Learned estimates of DFT results for known or invented materials:

| Formula | Symmetry | Method | ρλ [×10⁻¹⁶ Ω m²] |
|---|---|---|---|
| La5AgGa2 | I4/mcm | ML-r²SCAN | 31.7 |
| Sc2Rh4ZnAl | P4/mmm | ML-r²SCAN | 16.1 |
| YZr3Nb8Al4C8 | P4/nmm, tetragonal | ML-r²SCAN | 26.0 |
| Ag3NiBr2F6 | Pbcn | ML-r²SCAN+U | 70 |
| Sr4Hf3 | I4/mmm, tetragonal | ML-r²SCAN | 36.1 |
| Cr2BAs | P6_3/mmc, hexagonal | ML-r²SCAN | 20.7 |
| La2CuPt5 | Cm, monoclinic | ML-r²SCAN | 24.1 |
| LaSnBi2 | P4/mmm, tetragonal | ML-r²SCAN+rVV10 | 11.2 |